A fitted model's guesses for materials that may not exist.

With ML-r2SCAN+rVV10 with HSE06 band edges, we obtain for the Rh(111)–BaWO₄(001) interface an n-type Schottky barrier of 2.36 eV.

With ML-r2SCAN+rVV10 with HSE06 band edges, we obtain for Cu(001) on ZrO2(100) (polar orthorhombic hafnia structure) an n-type Schottky barrier of 1.33 eV.

With ML-r2SCAN+rVV10 with HSE06 band edges, we obtain for the Ni(001)–KTaO₃(110) interface an n-type Schottky barrier of -0.17 eV.

With ML-r2SCAN+rVV10 with HSE06 band edges, we obtain for Zn(0001) on C(111) (diamond structure) an n-type Schottky barrier of 3.74 eV.